ML estimates for known or invented materials (not simulated directly):

Q: What does ML-DFT-r2SCAN give for Au9Co2Mn in P3m1?
A: The μ_0M_s is 0.05 T.